* MgZnSe2 (P3m1), Ga on Mg's site: ML-r2SCAN+rVV10 with HSE06 band edges (remark: further charges may be stable) (-1/0) level relative to the valence band maximum 2.68 eV
* La3NTe (Cmcm): ML-r2SCAN+rVV10 plasma frequency ωp 2.56 eV
* crystalline HfAuC2 on top of a-HfO2: ML-r2SCAN (remark: a learned potential made the glass; this method failed a lab check) effective work function (EWF) 4.22 eV
* rhombohedral Y-Ir-Pd-Ga compound YIrPd2Ga4 (No. 166): ML-r2SCAN plasma frequency ωp 4.70 eV
* gallium-germanium-arsenic-selenium glass (44 at.% Ga, 4 at.% Ge, 18 at.% As and 34 at.% Se): ML-r2SCAN (remark: a learned potential made the glass) static dielectric constant ε0 14.5
* ScIr in contact with Ge(111): ML-r2SCAN with HSE06 band edges (remark: this method failed a lab check) electron injection barrier 0.36 eV
* ScNi6Ge6 (Immm): ML-r2SCAN, quasi-harmonic to first order r²SCAN orientation-averaged coefficient of linear thermal expansion at 300 K 13.4 ×10⁻⁶ K⁻¹
* monoclinic gallium thorium oxide (Ga4ThO8) (No. 12), (20-1) face: ML-r2SCAN IP 7.76 eV
* interface of β-AlIn0.5Ga0.5O3 with β-(Al0.375Ga0.625)2O3 grown on β-Ga2O3(−201): an ML model of a dielectric-dependent hybrid+SOC (remark: this method failed a lab check) valence band lineup (β-AlIn0.5Ga0.5O3 measured from β-Al0.75Ga1.25O3) 0.35 eV
* stack of two Nb2PtS6 monolayers: ML-r2SCAN+rVV10 (remark: this method failed a lab check) W_sep 0.352 J/m2
* tetragonal zirconium nickel phosphide (Zr4NiP) (No. 97): ML-r2SCAN plasma frequency ωp 2.78 eV
* PtSi(101) contact on Ta2O5(100): ML-r2SCAN+rVV10 with HSE06 band edges (remark: this method failed a lab check) electron injection barrier 0.62 eV
* rhombohedral rubidium tantalum oxide (RbTaO3) (No. 161): ML-r2SCAN average lattice thermal conductivity κL at 300 K without isotope scattering (Boltzmann transport equation, r2SCAN) 4.4 W m⁻¹ K⁻¹
* NiSi2(110) contact on Cu3NbTe4(110) (P-43m): ML-r2SCAN+rVV10 with HSE06 band edges (remark: this method failed a lab check) electron injection barrier 0.74 eV
* film of Cs2O(10-14) on WSe2(0001), coincidence cell 2: ML-r2SCAN+rVV10 with HSE06 band edges valence band lineup (Cs2O measured from WSe2) 0.68 eV
* Ge2SeS (P21/m): ML-DD-r2SCANH with spin-orbit coupling estimated electronic band gap 1.56 eV
* rhombohedral BaSb2O4 (No. 166): ML-r2SCAN+rVV10 electron effective mass m* 1.12 m_0
* rhombohedral Ti-Ni compound Ti4Ni3 (No. 148): ML-r2SCAN shear modulus of elasticity 35.3 GPa
* rhombohedral Cs-Mg-Tl-Sn compound Cs6MgTl6Sn6 (No. 148): ML-r2SCAN+rVV10 (remark: without LO-TO splitting) highest-frequency Γ mode without LO–TO splitting 207 1/cm
* BaSrHfGeO6 (F-43m): an ML model of an optimally tuned hybrid with spin-orbit coupling estimated electronic band gap 6.79 eV
* monoclinic Ag2MgSiS4(011) surface (No. 7): ML-r2SCAN surface formation energy 0.37 J/m2
* Si3AsP3 (P-43m): ML-r2SCAN+rVV10 E_f -0.12 eV/atom
* triclinic BiTa7V7ReO40 (No. 1): ML-HSE06 high-frequency dielectric constant ε∞ 4.03
* Sr11MgSb9 (Iba2): ML-r2SCAN+rVV10 estimated electronic band gap 0.00 eV
* orthorhombic dysprosium vanadium germanide (DyVGe4) (No. 65), (221) face: ML-r2SCAN surface formation energy 1.06 J/m2
* ZrIr3 in contact with ZnO(000-1): ML-r2SCAN with HSE06 band edges (remark: this method failed a lab check) electron injection barrier 0.19 eV
* tetragonal praseodymium zinc oxide (Pr2ZnO4) (No. 139), T/K = 300: ML-r2SCAN lattice thermal conductivity κl in the absence of isotopic disorder 4.1 W m⁻¹ K⁻¹
* NiP in contact with AlN(000-1): ML-r2SCAN with HSE06 band edges (remark: this method failed a lab check) electron injection barrier 2.12 eV
* orthorhombic barium magnesium silicide (BaMgSi) (No. 62), vacancy on the barium sublattice: ML-r2SCAN with HSE06 band edges (remark: further charges may be stable) (-1/0) level relative to the valence band maximum 0.00 eV
* iron-arsenic-selenium glass (25 at.% Fe, 21 at.% As and 54 at.% Se): ML-r2SCAN (remark: a learned potential made the glass) static dielectric constant ε0 13.5
* monoclinic scandium gallium oxide (Sc4Ga2O9) (No. 14): ML-r2SCAN0 total (electronic + ionic) dielectric constant 13.7
* P4/mmm TiAl(101) on Fd-3m C(111): ML-r2SCAN+rVV10 with HSE06 band edges (remark: this method failed a lab check) electron injection barrier 4.24 eV